Please note that all values here are machine-learned estimates of the indicated method's results, not actual calculations or measurements. Some random noise has been added.

The segregation energy (minimum dopant energy over interface sites minus its energy within the semiconductor) that ML-r2SCAN assigns to one Au atom in an interstitial position at the interface of Si(001) with an overlayer of amorphous SnO2 (remark: an idealized interface; a learned potential made the glass) is -1.2 eV.
Estimated segregation energy (final minus initial energy as the dopant leaves the semiconductor interior for the best interface site) for the amorphous Ga0.9Al0.1O1.5/Si(001) interface with one Hf atom in an interstitial position (remark: an idealized interface; a learned potential made the glass) (ML-r2SCAN): -3.0 eV.
In the ML-r2SCAN description of the Sc_i defect at the interface that Ge(001) forms with Sb (remark: an idealized interface), the segregation energy (energy change on moving the dopant from inside the semiconductor to its most stable interface site) is -2.2 eV.
We report the ML-r2SCAN interface segregation energy for one Au atom in an interstitial position at the plane of contact between Rh2Ge and Ge(111) (remark: an idealized interface) as -2.37 eV.
For the TiGe2/Ge(111) heterointerface hosting one vanadium atom in an interstitial position (remark: an idealized interface), ML-r2SCAN gives the best-site segregation energy (interface minus semiconductor interior) as about -2.8 eV.
For a system consisting of a single Pt interstitial at the buried interface of Au (fcc)-covered Ge(111) (remark: an idealized interface), the ML-r2SCAN interface segregation energy (referenced to the dopant inside the semiconductor, negative if the best interface site attracts it) is -1.2 eV.
With exchange and correlation described by ML-r2SCAN, the segregation energy (minimum dopant energy over interface sites minus its energy within the semiconductor) for Mg on the Si sublattice placed at the PtGe-on-Si(111) interface (remark: an idealized interface) is -2.5 eV.
We consider a substitutional Ga atom at the amorphous HfO2/Si3Ge(001) interface (remark: an idealized interface; a learned potential made the glass), for which the ML-r2SCAN interface segregation energy is 0.0 eV.
Result for S at an interstitial site sitting between the Rh2Ge film and the Si(001) surface (remark: an idealized interface), ML-r2SCAN level, dopant segregation energy: about -2.1 eV.
ML-r2SCAN segregation energy (negative when the best interface site is more stable than a site inside the semiconductor) for interstitial Zr at the boundary between Si(001) and a film of CaGe (remark: an idealized interface): -1.2 eV.
Within the ML-r2SCAN approximation, the best-site segregation energy for one C atom in place of a host Si atom at the boundary between Si(001) and a film of Cd (remark: an idealized interface) takes the value 0.0 eV.
Result for the Sn_Si substitutional defect at the buried interface of Al-covered SiGe(001) (remark: an idealized interface), ML-r2SCAN level, minimum segregation energy (interface minus semiconductor interior, at the most favourable site): about -0.10 eV.
In ML-r2SCAN, the best-site segregation energy associated with the Zn interstitial at the buried interface of ScAs (rock salt)-covered Si(001) (remark: an idealized interface) is -1.1 eV.
For reference, the ML-r2SCAN segregation energy (negative when the best interface site is more stable than a site inside the semiconductor) for an interface between ErBi (relaxed from COD 1539423) and Si(111) containing N on the Si sublattice (remark: an idealized interface) is -2.1 eV.
For the segregation energy (best interface site versus semiconductor bulk, negative values favour pile-up) of one Zn atom in an interstitial position at the interface that Si(001) forms with Ti3Au (remark: an idealized interface), ML-r2SCAN yields -2.2 eV.
